ML-r2SCAN+rVV10 gives monoclinic CdRb2AsH (P2_1/m, No. 11) an effective mass of electrons of 0.261 mₑ.
ML-r2SCAN+rVV10, without spin-orbit coupling, over all directions predicts that Be4TeW5Se7S6 (Cmc21) has an effective mass of electrons of 0.72 mₑ.
ML-r²SCAN gives trigonal Rb4Cs2TeO6 (P3m1, No. 156) an effective mass of electrons of 0.48 mₑ.
ML-r2SCAN+rVV10 gives CeSBr2 (R3m) an effective mass of electrons of 42 mₑ.
ML-r2SCAN+U+rVV10 predicts that monoclinic TiRbOF4 (C2/m, No. 12) has an effective mass of electrons of 18.9 mₑ.
ML-r2SCAN+U gives monoclinic Hf2TeO6 (C2/m, No. 12) an effective mass of electrons of 0.83 mₑ.
ML-r2SCAN+rVV10 predicts that orthorhombic Sn5Tl6Sr8I17Cl3 (Immm, No. 71) has an effective mass of electrons of 0.31 mₑ.
ML-r²SCAN gives monoclinic PbSn2TiF10 (P2_1/c, No. 14) an effective mass of electrons of 19.9 mₑ.
ML-r2SCAN+U predicts that Sr3Mn3Ni13O32 (Cmc21) has an effective mass of electrons of 5.7 mₑ.
ML-r²SCAN predicts that orthorhombic PbSrCl4 (Amm2, No. 38) has an effective mass of electrons of 0.69 mₑ.
ML-r2SCAN+rVV10 gives triclinic C3H11N11O3 (P-1, No. 2) an effective mass of electrons of 12.7 mₑ.
ML-r2SCAN+U predicts that trigonal AcCrP2O8 (P-3, No. 147) has an effective mass of electrons of 14.0 mₑ.
ML-r²SCAN predicts that Pb2H2BrCl (P4mm) has an effective mass of electrons of 0.36 mₑ.
ML-r2SCAN+rVV10 predicts that hexagonal Cd3MgCsSb3 (P6_3, No. 173) has an effective mass of electrons of 0.174 mₑ.
ML-r2SCAN+rVV10 gives Hg4Ge3Te2Se3S5 (P1) an effective mass of electrons of 0.173 mₑ.
ML-r2SCAN+rVV10 predicts that orthorhombic Be3Sb2As2P2 (Pmn2_1, No. 31) has an effective mass of electrons of 0.37 mₑ.